Properties predicted by machine learning (not first-principles results).

crystal  symmetry  method  maximum magnetic moment on an individual atom [Bohr magnetons]
Ca2Cd2Mo2O12PbTa  Pmm2  ML-r2SCAN+U  0.97
Co2Hg2In2SbZr3  P1  ML-BEEF-vdW  0.87
NiSe2  Pa-3  ML-r²SCAN  1.28
Ce4V3  I-43d  ML-r²SCAN  1.71